| Compound | Space group | Case | Functional | Remark | Result |
|---|---|---|---|---|---|
| TiPt₂CuO₇ | P1̄ | - | ML-r2SCAN+U | - | valence-band hole effective mass 4.3 m_0 |
| Fd-3m ZnGa2O4(110) on Fd-3m C(100) | - | - | ML-r2SCAN+rVV10 with HSE06 band edges | - | Ev(ZnGa₂O₄) - Ev(C) -2.21 eV |
| Mo₆MgCaS₈ | P1 | - | ML-DFT (r2SCAN) | - | ΔEf -1.07 eV/atom |
| Al₃Ni/a-Al₂O₃ interface, with 2 interfacial O atoms per nm² | - | - | ML-DFT (r2SCAN) | a learned potential made the glass | W_sep (unrelaxed) 2.03 J m-2 |
| Mg (0001)/SnS₂ (0001) Schottky contact, fit 2 | - | - | ML-r2SCAN+rVV10 with HSE06 band edges | this method failed a lab check | n-SBH 0.49 eV |
| Sc₅Ba | P6/mmm | Ba–Sc antisite pair, charge: 0 | ML-DFT (r2SCAN) | - | ΔE for site exchange of a nearby atom pair 1.45 eV |
| non-crystalline antimony-tellurium-selenium-sulfur (28 at.% Sb, 24 at.% Te, 30 at.% Se and 18 at.% S) | - | - | ML-r2SCAN with HSE06's shift | a learned potential made the glass; this method failed a lab check | predicted Tauc-plot optical bandgap 0.95 eV |
| AlGe₇ | P4̄3m | - | ML-DFT (r2SCAN) | - | predicted bandgap 0.00 eV |
| NaLiNb9Sn5 | Cm | - | ML-DFT (r2SCAN) | - | resistivity ρ at 300 K 97 μΩ·cm |
| LuNbO4 | C2/c | Si on Nb's site | an ML model of the study of a defect (r2SCAN, against HSE06's band edges, with one trapped carrier's self-interaction removed) | further charges may be stable | mid-gap defect formation energy in the most favourable chemical-potential limit -0.03 eV |
| Mo₂TeS₃ | Pbcm | temperature: 300 | ML-r2SCAN+rVV10 | - | average LTC at room temperature excluding isotope scattering, from r2SCAN Boltzmann transport calculations 39 W/(m·K) |
| AcO₂H₂Cl | P2₁/m | (100)-oriented surface | an ML model of the study of adsorption in HSE06+D4 (starting from r2SCAN's structures) | - | oxygen adsorption energy E_ads at the HSE06-D4 level 3.01 eV |